Approximate values: calculated results with some random noise added.

The value we adopt for the approximate r2SCAN meta-GGA impurity segregation energy (interface minus bulk GaAs) of the AlAs/GaAs(001) heterojunction with an interfacial H interstitial (2D concentration of 1.56×10¹⁴ atoms per cm²) (remark: a nearly equal site gives another shift) is 0.0 eV.
For a system consisting of a Sn–Li defect pair (Sn_Hf–Li_i) in monoclinic hafnium oxide (#14), the approximate PBE0 binding energy (energy released on pairing) for (Sn_Hf–Li_i)^+ from Sn_Hf^0 + Li_i^+ is 0.37 eV.
The short answer is that the approximate r2SCAN meta-GGA impurity segregation energy (interface minus bulk Si0.75Ge0.25) for Zn in place of Ge or Si at the interface of Si0.75Ge0.25 on Si(110) (1.19×10¹⁴ per cm²) (remark: the alloy is an ordered stand-in) is about 0.1 eV.
As for vacancy-mediated Cr diffusion on the Pt sublattice in platinum (Pt) (remark: In r2SCAN the guest polarises the host, so that the supercell has 14 Bohr magnetons at the lowest form, and 8 at the saddle), the vacancy formation energy (E_vf) with approximate r2SCAN meta-GGA comes out at about 0.9 eV.
The predicted ideal work of separation (W_sep) for HfN(100) grown on Nd(0001), using approximate r2SCAN+rVV10, is 2.36 J/m^2.
[approximate r2SCAN meta-GGA] The partitioning energy (bulk In0.5Ga0.5As minus bulk InP) for As- or P-site C at the In0.5Ga0.5As-on-InP(001) interface (2D concentration of 1.43×10¹⁴ atoms per cm²) is about -0.3 eV.
For reference, the approximate r2SCAN+rVV10 with HSE06 band edges valence-band edge of the bottom layer above that of the top layer for the 2D heterostructure WSTe/GaSe (remark: this method failed a lab check: barrier for holes) is about -2.01 eV.
If you need the conduction-band edge of the second layer above that of the first layer for an AlP1−xSbx (x = 0.5)/ZnxCd1−xSe (x = 0.625) heterostructure on AlP0.5Sb0.5(110) (remark: this method failed a lab check: barrier for electrons), approximate HSE06 + spin-orbit coupling gives -0.5 eV.
For an O vacancy defect (Vac_O) in ferroelectric orthorhombic hafnium oxide, approximate PBE0 gives the (2+/+) defect level above the top of the valence band as about 4.1 eV.
Result for a Be–C defect pair (Be_B–C_As) in cubic boron arsenide (#216) (remark: Be_B–C_As(0) may not be converged), approximate HSE06 hybrid DFT level, binding energy (energy released on pairing) for (Be_B–C_As)^0 from Be_B^- + C_As^- + 2 h⁺: about 0.13 eV.
The approximate HSE06 + spin-orbit coupling number for the valence-band edge of the first layer above that of the second layer of In0.3125Ga0.6875As0.25Sb0.75/GaSb on GaSb(001) is -0.21 eV.
Density functional theory with approximate r2SCAN meta-GGA puts the (2+/2-) defect level above the top of the valence band for a N–N defect pair (N_Se–N_Se) in zinc selenide (ZnSe) (remark: the host may rearrange around N_Se–N_Se(+2)) at about 0.6 eV.
Question: For a N–H defect pair (N_O–H_i) in cuprous oxide (Cu2O) (#224), what is the binding energy (energy released on pairing) for (N_O–H_i)^0 from N_O^- + H_i^+ in approximate HSE06 hybrid DFT? Answer: 1.28 eV.
As for As- or P-site O at the In0.5Ga0.5P-on-GaAs(001) interface (2D concentration of 0.78×10¹⁴ atoms per cm²), the impurity segregation energy (interface minus bulk In0.5Ga0.5P) with approximate r2SCAN meta-GGA comes out at about 0.01 eV.
Our approximate r2SCAN meta-GGA estimate of the impurity segregation energy (interface minus bulk GaAs) for Be in place of Ga or In at the interface of In0.25Ga0.75As on GaAs(001) (1.56×10¹⁴ per cm²) is about -0.07 eV.
According to approximate HSE06 + spin-orbit coupling, the conduction-band edge of the second layer above that of the first layer for an AlAs1−xPx (x = 0.0625)/AlxGa1−xAs (x = 0.6875) heterostructure on GaAs(110) equals about 0.18 eV.
